Approximate values: calculated results with some random noise added.

Going by approximate HSE06, the binding energy of the complex for Fermi level at the valence band maximum (isolated defects minus complex) for Ge on Si's site next to interstitial Na in diamond cubic Si (Fd-3m) should be 0.4 eV.
The short answer is that the approximate r²SCAN binding energy of the complex for (C_Si–Va_Si)[-] from C_Si[0] + Va_Si[-] (isolated defects minus complex) for a C_Si-Va_Si pair in c-Si is 0.2 eV.
We consider a S_O-Va_O pair in monoclinic HfO2 (remark: a level of S_O–v_O may be missing), for which the approximate r²SCAN binding energy of the complex for (S_O–Va_O)[4+] from S_O[2+] + Va_O[2+] (isolated defects minus complex) is about 1.44 eV.
At the approximate HSE06 level, the binding energy of the complex for (B_Si–C_Si)[+] from B_Si[0] + C_Si[+] (isolated defects minus complex) for B on Si's site next to C on Si's site in β-Si3N4 (P63/m) is about 0.67 eV.
The approximate HSE06 binding energy of the complex for Fermi level at the host's own trapped hole's level (isolated defects minus complex) for Al on Zr's site next to Ge on Zr's site in monoclinic ZrO2 (P21/c) (remark: the host may rearrange around Al_Zr–Ge_Zr(+2); the host may rearrange around Al_Zr(+1)) is about 0.18 eV.
For reference, the approximate PBE0 binding energy of the complex for (F_O–Va_O)[-] from F_O[-] + Va_O[0] (isolated defects minus complex) for a F_O-Va_O pair in theta-Al2O3 is 0.9 eV.
System: Ge on Al's site next to interstitial H in wurtzite AlN (P63mc); functional: approximate HSE06; binding energy of the complex for Fermi level at the valence band maximum (isolated defects minus complex): -0.24 eV.
With exchange and correlation described by approximate HSE06, the binding energy of the complex for Fermi level at the valence band maximum (isolated defects minus complex) for a H_i-H_i pair in sinoite (Si2N2O) is -0.9 eV.
For a Ca_Y-Va_Y pair in cubic Y2O3 (remark: the host may rearrange around Ca_Y–v_Y(0); the host may rearrange around v_Y(+1)), the binding energy of the complex for (Ca_Y–Va_Y)[0] from Ca_Y[-] + Va_Y[+] (isolated defects minus complex) expected from approximate HSE06 is about 0.49 eV.
At the approximate HSE06 level, the binding energy of the complex for (Fe_Ga–Ga_i)[3+] from Fe_Ga[0] + Ga_i[3+] (isolated defects minus complex) for Fe on Ga's site next to interstitial Ga in wurtzite GaN (P63mc) (remark: Fe_Ga–Ga_i(+3) has rearranged away from the named sites) is 1.37 eV.
Note on a Sn_Ga-O_i pair in β-Ga2O3: binding energy of the complex for Fermi level at the host's own trapped hole's level (isolated defects minus complex) with approximate HSE06 is about -0.30 eV.
The approximate PBE0 binding energy of the complex for (Mg_Hf–H_i)[3-] from Mg_Hf[2-] + H_i[-] (isolated defects minus complex) for a Mg_Hf-H_i pair in ferroelectric orthorhombic HfO2 is about 0.08 eV.
If approximate HSE06 is used for a C_O-Ca_Hf pair in monoclinic HfO2 (P21/c), the resulting binding energy of the complex for (C_O–Ca_Hf)[2+] from C_O[4+] + Ca_Hf[2-] (isolated defects minus complex) is about 2.74 eV.
